Output of a DFT surrogate for known or invented materials (not first-principles results):

Calculations on monoclinic ordered Ba0.5Sr1.5B2O5 in P21/m with ML-r²SCAN yield a static ε_r of 9. With ML-r²SCAN+rVV10, we obtain for Cu3Sn(001) covered by Nb(100), coincidence cell 2 (remark: this method failed a lab check) a separation work of 3.2 J m⁻². With ML-r²SCAN+rVV10, we obtain for Zn(0001) on Zr-ended CaZrO3(010) (orthorhombic perovskite structure) (remark: this method failed a lab check) an ideal work of separation (W_sep) of 0.8 J m⁻². Calculations on tetragonal GeO2(100) covered by CuBr(100), coincidence cell 3 with ML-r²SCAN+rVV10 (remark: this method failed a lab check) yield a separation work of 0.3 J m⁻². Calculations on Cd(Ag) in tetragonal K2La3Zn3AgF18 in P42nm with ML-DD-RSH-CAM (remark: further charges may be stable) yield a (0/-) level relative to the valence band maximum of 7.3 eV. With ML-r²SCAN, we obtain for Ag9Ge8Sb28Se55 glass (at.%) (remark: a learned potential made the glass) an ε(0) of 22. Calculations on Ca(111) on top of HfGeO4(001) with ML-r²SCAN+rVV10 (remark: this method failed a lab check) yield an ideal work of separation (W_sep) of 2.1 J m⁻². With ML-r²SCAN, we obtain for bismuth in tungsten at 500 K a Gibbs energy of GB segregation of -2.3 eV. Calculations on the orthorhombic Sr2BN2F(100) surface in Pnma (from the bulk band edges) with ML-HSE yield an ionisation energy of 3.6 eV. Calculations on Ba2PCl(0001)/K3Sb(0001) with ML-r²SCAN+rVV10 with HSE06 band edges yield a VBO (Ba2PCl relative to K3Sb) of -0.9 eV. Calculations on La3Cu4Fe4 in P2 with ML-r²SCAN yield an intrinsic resistivity at 300 K of 139 micro-ohm cm. Calculations on (Ta2O5)0.449(PbO)0.551 glass with ML-r²SCAN+rVV10 (remark: a learned potential made the glass) yield a gravimetric density of 8.0 g/cm^3.